Estimates from a network trained on simulations for real and hypothetical materials (not calculations).

Crystal	Symmetry	Theory	Optical dielectric constant
PtB4O7	Pmn2_1	ML-hybrid DFT (HSE06)	3.6